Machine-learning estimates, not calculations

{"compound": "silicon (Si)", "system": "In–Cl complex (In_Si–Cl_i)", "method": "ML-predicted HSE06", "E_bind (neutral pair from neutral constituents, > 0 is attractive) [eV]": 1.66}
{"compound": "hexagonal boron nitride", "system": "B–Li complex (B_N–Li_i)", "method": "estimated HSE06", "E_bind ((B_N–Li_i)^{-1} formed from B_N^{-2} + Li_i^{+1}, > 0 is attractive) [eV]": 3.41}
{"compound": "indium phosphide (InP)", "system": "vacancy–Fe complex (V_In–Fe_i)", "method": "ML-estimated HSE06", "E_bind (Fermi level at the conduction band minimum, > 0 is attractive) [eV]": 1.54}
{"compound": "rutile tin dioxide", "space_group": "No. 136", "system": "As–Mn complex (As_Sn–Mn_i)", "method": "ML-predicted HSE06", "E_bind (neutral pair from neutral constituents, > 0 is attractive) [eV]": 1.27}
{"compound": "monoclinic gallium oxide", "system": "Fe–Fe complex (Fe_Ga–Fe_i)", "method": "estimated HSE06", "E_bind ((Fe_Ga–Fe_i)^{+2} formed from Fe_Ga^{0} + Fe_i^{+2}, > 0 is attractive) [eV]": 0.14}
{"compound": "rutile germanium dioxide", "system": "Ti–Y complex (Ti_Ge–Y_Ge)", "method": "estimated HSE06", "E_bind ((Ti_Ge–Y_Ge)^{0} formed from Ti_Ge^{0} + Y_Ge^{0}, > 0 is attractive) [eV]": 0.22}
{"compound": "orthorhombic disilicon dinitride oxide (Si2N2O)", "space_group": "No. 36", "system": "Ga–Te complex (Ga_Si–Te_N)", "method": "estimated HSE06", "E_bind (Fermi level at the conduction band minimum, > 0 is attractive) [eV]": -0.24}
{"compound": "4H-silicon carbide", "system": "Ge–Co complex (Ge_Si–Co_i)", "method": "surrogate HSE06", "E_bind (Fermi level at the conduction band minimum, > 0 is attractive) [eV]": 0.06}